Machine-learning estimates, not calculations

When the Ti_Hf-H_i pair in monoclinic HfO2 is calculated with estimated HSE06, the binding energy (positive if they attract) (Ti_Hf(0) + H_i(+1) → Ti_Hf–H_i(+1)) is 0.2 eV.
We ran surrogate HSE06 on a nearest-neighbor pair of a Ni_i interstitial and tin substituting for carbon in 4H-SiC (P63mc) and found that its stabilization energy of the pair in Sn_C(0) + Ni_i(0) → Sn_C–Ni_i(0) is 0.41 eV.